crystal & theory & remark & predicted optical band gap (Tauc) [eV] \\
\hline
glassy Sb38Te34Ge28 & ML-r2SCAN with HSE06's shift & a learned potential made the glass; this method failed a lab check & 0.29 \\
glassy S39Te28P18Ge15 & ML-r2SCAN with HSE06's shift & a learned potential made the glass; this method failed a lab check & 1.11 \\